Estimates, from a fitted model

# ML-estimated forbidden gap [eV]; ML-estimated mean atomic volume [Å³]; ML-estimated volume modulus [GPa]
SrSnHgO4 | 3.0, 14.4, 121
Tl2SCl6 | 2.6, 27, 20.2
Sr1.95Ca0.05CoWO6 | 2.4, 12.4, 149
BaSiS3 | 4.1, 26, 30.5
Ca0.75Mg0.25GeN2 | 3.7, 13.0, 132
LaNbS8ClO3 | 2.1, 23, 19.9
Cu2GeSe2S | 1.1, 21, 70
KSb(SeO4)2 | 4.0, 15.5, 25.8
Na2CdO2 | 2.9, 14.0, 66
BaB6O10 | 6.1, 10.9, 55
Rb6Ge0.04Si2.96O9 | 5.6, 18.0, 46.1
Ba2HoFe2IO6 | 1.8, 17.1, 83
CsNCl4O12 | 4.9, 16.4, 13.4
Cs2In3AgSe6 | 1.8, 33, 22.5
Na0.85Ag0.15Mo2P3O13 | 2.0, 13.1, 53
Pb0.8Sr0.2SbO2Br | 2.8, 20, 41.3
SrLa2Se3.96Te0.04 [I-43d] | 2.2, 27, 61
Bi8Te7O5 | 0.29, 25, 54
PbAl0.02Sb0.98O2Br | 2.7, 20, 44.1
Li2Hg0.3Zn0.7GeSe4 | 2.0, 23, 41.3
As0.3P0.7 | 0.18, 20, 29.3
InAs0.14Sb0.86 | 0.13, 33, 49.2
GaAs0.98N0.02 | 1.3, 22, 75
In4SiS4 | 1.7, 25, 24.8
Sb0.97OsP0.03S | 1.1, 18.2, 149
Eu3LuNbNi3O10 | 1.7, 12.3, 141
Y2Ge2Te4Se | 0.63, 28, 40.0
ZnCu1.8Ag0.2SiS4 | 3.0, 18.4, 91
K0.86Ba0.14SbO3 | 3.6, 15.2, 90
LiCrSe2 [Pna21] | 0.9, 18.4, 52
CaTeS3 | 1.9, 25, 33.7
LaY3Se6 | 1.6, 26, 65